A fitted model's guesses for materials that may not exist (not calculations).

ML-r²SCAN+rVV10 with HSE06 band edges run on tetragonal Zr₃GeO₈(001) with a cubic Mo₃Ge(100) overlayer (remark: this method failed a lab check) finished: electron barrier = 1.48 eV